According to ML-r2SCAN+rVV10, MnSb4 (P21/c) has an imaginary part of the interband dielectric function at 1 eV of 30.8. According to ML-r2SCAN meta-GGA, Sn₁₄Ag₇TaB (P6̄m2, No. 187) has an imaginary part of the interband dielectric function at 1 eV of 76. At the ML-r2SCAN meta-GGA level, Ga₁₄AlHf₂Yb₃ (C222₁, No. 20) shows an imaginary part of the interband dielectric function at 1 eV of 44.7. At the ML-r2SCAN meta-GGA level, V15Sn2Pd (P4mm) shows an imaginary part of the interband dielectric function at 1 eV of 50.4. At the ML-r2SCAN meta-GGA level, Ru₂Ta₃ (P4/mmm, No. 123) shows an imaginary part of the interband dielectric function at 1 eV of 40.3. According to ML-r2SCAN meta-GGA, Au₄La₂Sr (Immm, No. 71) has an imaginary part of the interband dielectric function at 1 eV of 29.6. According to ML-r2SCAN meta-GGA, SnSc₂Se (Cmcm, No. 63) has an imaginary part of the interband dielectric function at 1 eV of 20.2. At the ML-r2SCAN meta-GGA level, BiAg₅Co₆ (Immm, No. 71) shows an imaginary part of the interband dielectric function at 1 eV of 37.7.